Surrogate-model predictions for materials that may not exist:

Crystal  Symmetry  System  Theory  Result
Li5Ni2O2F5  No. 139  -  ML-r2SCAN+U  C44 67 GPa
BiHfBe2P2  No. 194  -  ML-DFT-r2SCAN  reflectance (λ = 550 nm) 44 %
NaGdBr4  No. 88  -  ML-DFT-r2SCAN  vib. free energy (298 K) -62 meV atom⁻¹
Al4Ge4P3N  No. 5  at a temperature of 300 K  ML-r2SCAN+rVV10  lattice thermal conductivity at a grain size of 100 nm 10 W m-1 K-1